ML-r²SCAN+rVV10 predicts that orthorhombic Cs₂InAsTe in Ima2 has a hole effective mass of 1.31 m_0.

ML-r²SCAN+U gives orthorhombic Ca₂CoV₂O₈ in Cmce a hole effective mass of 6.1 m_0.

ML-r²SCAN+U gives monoclinic Np₂Ga₂CuReO₁₂ in P2₁/c a hole effective mass of 9.3 m_0.

ML-r²SCAN predicts that hexagonal K₂Tm₃Sb₂O₄F₁₅ in P6̄m2 has a hole effective mass of 18.0 m_0.

ML-r²SCAN gives YBiO3 in Cm a hole effective mass of 3.3 m_0.

ML-r²SCAN+rVV10 predicts that orthorhombic N₇H₈S in Pccn has a hole effective mass of 7.7 m_0.

ML-r²SCAN predicts that cubic Li₆CdBr₂Cl₆ in Fm3̄m has a hole effective mass of 2.05 m_0.

ML-r²SCAN+U gives Y2FeCrO6 in P4/mmm a hole effective mass of 2.17 m_0.

ML-r²SCAN+rVV10 gives hexagonal BiCu₃Te₃ in P6₄22 a hole effective mass of 0.46 m_0.

ML-r²SCAN+U predicts that trigonal Al₂VO₄ in P3̄m1 has a hole effective mass of 7.6 m_0.

ML-r²SCAN predicts that monoclinic Na₂LiAlH₆ in P2₁/c has a hole effective mass of 1.34 m_0.

ML-r²SCAN predicts that monoclinic Ti₂Pd₂TeGe in Pm has a hole effective mass of 1.29 m_0.

ML-r²SCAN+rVV10 gives cubic Cs₂RbAlBr₆ in Fm3̄m a hole effective mass of 2.42 m_0.

ML-r²SCAN+rVV10 gives rhombohedral ScCrO₃ in R3̄ a hole effective mass of 7.7 m_0.

ML-r²SCAN+rVV10, averaged at 300 K predicts that orthorhombic CdMgInOF₅ in Cmmm has a ⟨m_h*⟩ of 3.19 m_0.

ML-r²SCAN+U gives trigonal Sr₃CoTi₂O₉ in P3̄m1 a hole effective mass of 2.09 m_0.

ML-r²SCAN+U predicts that tetragonal PdV₄O₉ in P4/n has a hole effective mass of 4.8 m_0.

ML-r²SCAN gives hexagonal AgCuF₃ in P6₃/mmc a hole effective mass of 7.4 m_0.

ML-r²SCAN gives tetragonal Y₇InV₈O₃₂ in I4̄ a hole effective mass of 6.9 m_0.

ML-r²SCAN+rVV10 predicts that ScInSrBr6 in P312 has a hole effective mass of 0.87 m_0.

ML-r²SCAN+rVV10 predicts that triclinic C₁₈H₂₈GeN₁₄O₂S₂ in P1̄ has a hole effective mass of 13.2 m_0.

ML-r²SCAN+U predicts that orthorhombic CoGa₂TiO₆ in Pnnm has a hole effective mass of 10.5 m_0.

ML-r²SCAN+rVV10 predicts that AuF in I41/amd has a hole effective mass of 1.01 m_0.

ML-r²SCAN+rVV10 gives trigonal KAlSnCl₆ in P312 a hole effective mass of 6.9 m_0.